{"compound": "Fe0.6B0.25Ba0.09Nb0.06 glass", "method": "ML-r2SCAN", "remark": "a learned potential made the glass", "mass per unit volume [g/cc]": 6.5}
{"compound": "PtInO3", "space_group": "P21/c", "system": "at 300 K", "method": "ML-r2SCAN", "κ_lat without phonon-isotope scattering [W/mK]": 7}
{"compound": "orthorhombic Cd1 Hg2 S2 Te1", "space_group": "Cmmm", "method": "ML-HSE06 + spin-orbit coupling", "electron effective mass m* [m₀]": 0.08}
{"compound": "film of perovskite NdGaO3(100) on tetragonal Ca3BN3(110)", "method": "ML-r²SCAN+rVV10", "remark": "this method failed a lab check", "work of separation [J/m2]": 1.4}